Predictions of a model fitted to DFT for real and hypothetical materials (not first-principles results)

Ba2Pb2As2O (space group Fddd), at 300 K by ML-r2SCAN+rVV10 -> κ<sub>lat</sub> without phonon-isotope scattering 1.25 W/m·K
ScHgO2 (space group Pmc21) by ML-r²SCAN -> isotopically pure average lattice thermal conductivity at 300 K (r2SCAN, BTE) 5.1 W/m·K
ZnNiB2O5 (space group P-1), at 300 K by ML-r2SCAN+U -> κ<sub>lat</sub> without phonon-isotope scattering 7.6 W/m·K
NaZrSn2BiSe6 (space group Pc) by ML-r2SCAN+rVV10 -> isotopically pure average lattice thermal conductivity at 300 K (r2SCAN, BTE) 0.69 W/m·K
K3Ge3PbAu (space group C2/c), at 300 K by ML-r²SCAN -> κ<sub>lat</sub> without phonon-isotope scattering 0.43 W/m·K
AuIn<sub>3</sub>Te<sub>5</sub> (space group R3, No. 146) by ML-r2SCAN+rVV10 -> isotopically pure average lattice thermal conductivity at 300 K (r2SCAN, BTE) 0.37 W/m·K
Ba<sub>2</sub>Ge (space group Fm-3m, No. 225), temperature: 300 by ML-r²SCAN -> isotopically pure average lattice thermal conductivity at 300 K (r2SCAN, BTE) 2.30 W/m·K
CaMg2N2 (space group Pm) by ML-r²SCAN -> isotopically pure average lattice thermal conductivity at 300 K (r2SCAN, BTE) 10.5 W/m·K
CaPbHf<sub>2</sub>Ge<sub>3</sub>O<sub>12</sub> (space group P2<sub>1</sub>2<sub>1</sub>2<sub>1</sub>, No. 19), temperature: 300 by ML-r²SCAN -> isotopically pure average lattice thermal conductivity at 300 K (r2SCAN, BTE) 1.00 W/m·K
VCl3·6H2O (space group R-3c), at 300 K by ML-r²SCAN -> κ<sub>lat</sub> without phonon-isotope scattering 1.56 W/m·K
Rb<sub>3</sub>BAs<sub>2</sub> (space group C2/c, No. 15) by ML-r²SCAN -> isotopically pure average lattice thermal conductivity at 300 K (r2SCAN, BTE) 0.55 W/m·K
DyAgTe<sub>2</sub> (space group P-42<sub>1</sub>m, No. 113) by ML-r²SCAN -> isotopically pure average lattice thermal conductivity at 300 K (r2SCAN, BTE) 1.04 W/m·K